Estimates, from a fitted model

Columns: ML-estimated highest phonon frequency [cm^-1]; ML-estimated Debye temperature [K]; ML-estimated average volume per atom [Å³]; ML-estimated formation enthalpy [eV atom⁻¹]
K2Ni6Sn2: 273 248 17.71 -0.18
Na₂NiN₂: 953 371 14.22 -0.16
KSi₈: 503 510 19.47 -0.06
Ce₇YO₁₂ (I2₁2₁2₁): 514 369 16.37 -3.8
SrY₂Se₄: 217 245 27.3 -2.2
CsPbO₃: 645 183 19.58 -1.2
Cr1.17Co0.04Te2: 234 202 24.5 -0.37
Cd₂Sn: 109 176 25.5 -0.01
Yb₁.₈Sc₀.₂O₃ (P3̄m1): 642 404 13.69 -3.8
Be₃Al₄Si₃H₆: 1375 582 12.60 -0.02
Li₂PdSe₂O₈: 912 288 13.60 -1.2
NdAgSO: 450 282 18.06 -2.1
Sr₂MgTeO₆: 789 507 12.38 -2.7
Rb₃FeTe₃: 223 129 40.4 -0.9
CdSiAs: 406 253 22.4 -0.13
RbBr₀.₁I₀.₉ (Fm3̄m): 87.6 111 48.4 -1.7
Mn₂Ag₁₈Hg₃O₁₆: 579 182 15.06 -0.49
Lu₀.₉₅Bi₀.₀₅VO₄ (I4₁/amd): 905 398 12.98 -3.1
Ca₂Al₂NiTe₂O₁₂: 798 537 11.45 -2.4
LiP₂O₅: 1297 436 11.92 -2.4
HfMgO₃ (R3̄c): 722 526 11.16 -3.6
ErSnIr: 211 242 20.5 -0.9
Te4Pd3: 186 207 22.9 -0.37
AgS₂: 481 238 19.64 -0.09
BaTa2Se6: 252 157 27.0 -1.2
Nd2Si5Ru4Au15: 358 197 17.13 -0.31
YbAl₂Ga₂: 316 292 19.76 -0.42
Fe2Se3: 276 214 18.20 -0.35
SrLaBrO2: 503 286 21.0 -3.3
KLiBr₂: 216 194 28.9 -1.9
LaFe0.96Cu0.04AsO: 451 321 17.68 -2.0
SbI₅: 191 98.6 44.0 -0.17